Surrogate-model predictions

* HfRu(110) grown on TiW(100) [bcc (100)]: ML-estimated r²SCAN+rVV10 work of separation 4.2 J/m2
* Al(100) grown on PdSi(111): ML-estimated r²SCAN+rVV10 work of separation 2.46 J/m2
* P21/c BaO2H2(001) on P21/c La2SiO5(100): ML-estimated r²SCAN+rVV10 work of separation 1.48 J/m2
* ScSb(100) grown on KH(100): ML-estimated r²SCAN+rVV10 (remark: this method failed a lab check: work of separation) work of separation 0.52 J/m2
* ScSe(100) grown on MgPd(111): ML-estimated r²SCAN+rVV10 work of separation 1.86 J/m2
* Cu(100) grown on Sr₂Ge(001): ML-estimated r²SCAN+rVV10 (remark: this method failed a lab check: work of separation) work of separation 1.64 J/m2
* P63/mmc Li3P(10-10) on F-43m ZnTe(111)A: ML-estimated r²SCAN+rVV10 work of separation 0.97 J/m2
* LaPt₂(100) grown on PtIn₂(111): ML-estimated r²SCAN+rVV10 work of separation 2.02 J/m2
* P-4m2 Ga2AsP(112) [zincblende (110)] on R-3m RbLaO2(10-14): ML-estimated r²SCAN+rVV10 work of separation 0.63 J/m2
* MoN(101̄0) grown on NbSi₂(0001): ML-estimated r²SCAN+rVV10 work of separation 3.29 J/m2
* 4H SiC(0001)A grown on NaRhO₂(0001): ML-estimated r²SCAN+rVV10 work of separation 1.12 J/m2
* IrO₂(110) grown on CaBr₂(110): ML-estimated r²SCAN+rVV10 (remark: this method failed a lab check: work of separation) work of separation 1.03 J/m2
* ThN(110) grown on CoSi(110): ML-estimated r²SCAN+rVV10 work of separation 2.47 J/m2
* Pm-3m KMgF3(100) on R-3 La4Ti3O12(0001): ML-estimated r²SCAN+rVV10 work of separation 0.9 J/m2
* Ga₂Te₅(100) grown on Cs₂S₃(110): ML-estimated r²SCAN+rVV10 work of separation 0.42 J/m2
* MgBe₂N₂(0001) grown on SnSe₂(0001): ML-estimated r²SCAN+rVV10 work of separation 0.33 J/m2